Machine-learning estimates, not calculations

| Formula | Functional | Remark | Work of separation [J m⁻²] |
|---|---|---|---|
| YOF(0001) (R-3m) with a Nb2Se(100) (C2/m) overlayer | surrogate r2SCAN+rVV10 | this method failed a lab check: work of separation | 0.53 |
| P-6m2 ZrTe(10-11) on I-42m NiSi3P4(101) | surrogate r2SCAN+rVV10 | this method failed a lab check: work of separation | 2.31 |
| SiC2N4(111) (Pn-3m) with an IrF3(0001) (R-3c) overlayer | surrogate r2SCAN+rVV10 | - | 1.57 |
| CaS(100) (Fm-3m) with a Cu3VSe4(110) (P-43m) overlayer | surrogate r2SCAN+rVV10 | - | 0.67 |